compound, method, remark, work of separation (WoS) [J m⁻²]
SrMoO4(001) covered by ZrCl2(0001), ML-r²SCAN+rVV10, this method failed a lab check, 0.3
BiOI(001) covered by NaCl(100), ML-r²SCAN+rVV10, this method failed a lab check, 0.2
ZnPtF6(01-12) covered by SrWO4(101), ML-r²SCAN+rVV10, this method failed a lab check, 0.5
P-3m1 PtTe2(0001) on Imma NiFe2O4(100) [spinel (110)], ML-r²SCAN+rVV10, this method failed a lab check, 0.6
P-3m1 Ag2BaS2(10-11) on Pnnm CaBr2(110), ML-r²SCAN+rVV10, this method failed a lab check, 0.4
SiC(100) (F-43m) covered by SiS2(110), ML-r²SCAN+rVV10, this method failed a lab check, 1.2
Mg(0001) covered by GaAs(110), ML-r²SCAN+rVV10, this method failed a lab check, 1.0
InGaO3(10-12) covered by Al(110), ML-r²SCAN+rVV10, this method failed a lab check, 2.2
TaON(100) covered by SrIn2P2(0001), ML-r²SCAN+rVV10, this method failed a lab check, 1.3
Ge(110) covered by Sr2B2O5(001), ML-r²SCAN+rVV10, this method failed a lab check, 1.0
RuO2(101) covered by MoGe2(101), ML-r²SCAN+rVV10, this method failed a lab check, 2.6
CaO(100) covered by CuAl2(211), ML-r²SCAN+rVV10, this method failed a lab check, 1.1
Co2B(211) covered by tetragonal ZrO2(100), ML-r²SCAN+rVV10, this method failed a lab check, 2.0
P-3m1 Ti2O(01-11) on Fm-3m Pd(100), ML-r²SCAN+rVV10, this method failed a lab check, 4.5
Ho(0001) covered by MoSe2(0001), ML-r²SCAN+rVV10, this method failed a lab check, 1.7
Pn-3m SiC2N4(110) on Fd-3m MgSc2S4(110), ML-r²SCAN+rVV10, this method failed a lab check, 0.8
Ba2OTe(001) covered by Ta3Al2C(100), ML-r²SCAN+rVV10, this method failed a lab check, 1.1
ScAl3As4(010) (Cm) [wurtzite (11-20)] covered by CaGe2O5(100), ML-r²SCAN+rVV10, this method failed a lab check, 1.5
"AlSb(100) covered by WSi2(001), coincidence cell 2", ML-r²SCAN+rVV10, this method failed a lab check, 1.9
TiS3(10-1) covered by MgAl2Se4(0001), ML-r²SCAN+rVV10, this method failed a lab check, 0.2
BeO(0001)A covered by V(100), ML-r²SCAN+rVV10, this method failed a lab check, 2.3
InP(110) covered by SrPd2(110), ML-r²SCAN+rVV10, this method failed a lab check, 1.9
I4/mmm KAgO(101) on P6/mmm InGa2(0001), ML-r²SCAN+rVV10, this method failed a lab check, 0.8
I4/mmm TiGa3(001) on P213 CoSi(100), ML-r²SCAN+rVV10, this method failed a lab check, 3.4
"InTe(100) covered by Sb2S3(100), coincidence cell 3", ML-r²SCAN+rVV10, this method failed a lab check, 0.3
InP(100) covered by In(101), ML-r²SCAN+rVV10, this method failed a lab check, 1.3
YPtSb(110) covered by Pt(110), ML-r²SCAN+rVV10, this method failed a lab check, 3.5
P63/mmc LaSeF(0001) on P63/mmc PtSn(10-10), ML-r²SCAN+rVV10, this method failed a lab check, 0.8
cubic La(100) covered by VB(010), ML-r²SCAN+rVV10, this method failed a lab check, 3.0
Pt2Ge3(100) covered by LiPd(10-11), ML-r²SCAN+rVV10, this method failed a lab check, 2.6
K2HgO2(001) covered by trigonal La2O3(0001), ML-r²SCAN+rVV10, this method failed a lab check, 0.3
ScAlN2(010) [wurtzite (10-10)] covered by NaBr(100), ML-r²SCAN+rVV10, this method failed a lab check, 0.8